Surrogate-model predictions

{"formula": "rutile TiO2", "sg": "P42/mnm", "case": "interstitial Be next to interstitial Ni", "xc": "surrogate HSE06 hybrid DFT", "remark": "shallow levels aren't counted", "transition level below conduction band (+3/+2) [eV]": 0.8}
{"formula": "sinoite (disilicon dinitride oxide)", "case": "N_i-In_Si complex", "xc": "ML-estimated HSE06 hybrid DFT", "binding energy (positive if they attract) (between neutral defects) [eV]": 1.6}